Surrogate-model predictions for materials that may not exist

cubic SrMg(110) on cubic Y$_{2}$C$_{3}$(110) was studied in ML-r2SCAN+rVV10 (remark: this method failed a lab check), where its interfacial work of separation equals 1.51 J/m^2.
cubic CsF(110) on tetragonal Bi$_{2}$OS$_{2}$(001) was studied in ML-r2SCAN+rVV10 (remark: this method failed a lab check), where its interfacial work of separation equals 0.31 J/m^2.